A fitted model's guesses for materials that may not exist (not calculations).

Task: estimate the ML-DFT-r2SCAN result for orthorhombic AlCrB$_{5}$W$_{3}$ in Amm2.
Answer: B$_{0}$ 286 GPa

Task: estimate the ML model of a dielectric-dependent hybrid + spin-orbit coupling result for β-AlGaO3/β-Ga2O3 on β-In0.25Ga1.75O3(001) (remark: this method failed a lab check).
Answer: VBO (β-AlGaO$_{3}$ − β-Ga$_{2}$O$_{3}$) -0.1 eV

Task: estimate the ML-DFT-HSE06 result for monoclinic AsP$_{2}$O$_{6}$F$_{3}$ in P2$_{1}$/c.
Answer: estimated band-gap energy 6.0 eV

Task: estimate the ML-r2SCAN+rVV10 result for Au(001)/Hf-terminated SrHfO$_{3}$(010) (remark: this method failed a lab check).
Answer: work of separation 1.1 J/m2

Task: estimate the ML-r2SCAN+rVV10 result for a-Si$_{0.36}$B$_{0.26}$Al$_{0.25}$Mg$_{0.13}$O$_{1.615}$ (remark: a learned potential made the glass).
Answer: energy of formation from the elements -2.9 eV/atom

Task: estimate the ML-r2SCAN+rVV10 result for tetragonal Pd$_{2}$Rb$_{4}$Cs$_{2}$O$_{5}$ in P4$_{2}$/mnm.
Answer: G 14 GPa

Task: estimate the ML-r2SCAN+rVV10 result for orthorhombic KP in P2$_{1}$2$_{1}$2$_{1}$.
Answer: G 12 GPa

Task: estimate the ML-r2SCAN+D3 result for a-Ge$_{8}$S$_{19}$Sb$_{15}$Se$_{49}$Te$_{9}$ (remark: a learned potential made the glass).
Answer: form. energy -0.1 eV/atom

Task: estimate the ML-r2SCAN+rVV10 result for amorphous Hf83Si11B6 oxynitride with 50% N (remark: a learned potential made the glass).
Answer: energy of formation from the elements -2.6 eV/atom

Q: What does ML-DFT-r2SCAN give for tetragonal Pd$_{9}$V$_{2}$Hf in P4/mmm?
A: The B$_{0}$ is 185 GPa.

Task: estimate the ML-DFT-r2SCAN result for a solid solution of zirconium in silver at a temperature of 600 K.
Answer: ΔG$_{seg}$ at grain boundaries -0.1 eV

Q: What does ML-DFT-r2SCAN give for orthorhombic BiO$_{4}$N in Aem2?
A: The optical permittivity ε$_{opt}$ is 3.9.